| Crystal | Space group | System | Theory | Remark | E(1+/0) - E_VBM [eV] |
|---|---|---|---|---|---|
| BeHg3Se4 | P-43m | Se on Hg's site | ML-r²SCAN+rVV10 with HSE06 band edges | further charges may be stable | 0.30 |
| Ca3Mn3N5 | P-1 | interstitial N | ML-HSE | further charges may be stable | 0.53 |
| BeO3Sr2 | Pnma, orthorhombic | substitutional La on the Sr site | ML-DD-RSH-CAM | further charges may be stable | 6.57 |
| ordered Mg0.25Cd0.75Te | I-42m, tetragonal | antisite Cd on the Mg sublattice | ML-r²SCAN+rVV10 with HSE06 band edges | further charges may be stable | 0.01 |
| BaP8 | P-1, triclinic | vacant P site | ML-DD-RSH-CAM | further charges may be stable | 0.44 |
| ClO5V | P4/n, tetragonal | substitutional At on the O site | ML-r²SCAN+rVV10 with HSE06 band edges | further charges may be stable | 1.81 |
| MgGa2O4 | Imma | Fe on Mg's site | ML-HSE | further charges may be stable | 3.38 |
| ScF3 | Pm-3m | Zr on Sc's site | ML-r²SCAN with HSE06 band edges | further charges may be stable | 7.49 |
| ordered Ga0.125Al0.875N | Cm, monoclinic | substitutional Bi on the Ga site | ML-r²SCAN with HSE06 band edges | further charges may be stable | 2.26 |
| C9H11Br2NO5 | P-1, triclinic | vacant Br site | ML-HSE | further charges may be stable | 1.51 |
| O8PSc2V | I-4m2, tetragonal | vacant O site | ML-DD-RSH-CAM | further charges may be stable | 4.91 |
| InWO4 | P-1 | Gd on In's site | ML-r²SCAN with HSE06 band edges | further charges may be stable; 4f levels left out | 0.70 |